Machine-learning estimates, not calculations

| compound | symmetry | case | theory | migration barrier [eV] |
|---|---|---|---|---|
| 4H-SiC | P63mc | nickel hopping between interstitial positions, +2 charge state | ML-DFT (r2SCAN) | 2.32 |
| monoclinic HfO2 | P21/c | manganese hopping between interstitial positions, neutral | ML-predicted hybrid DFT (HSE06) | 2.64 |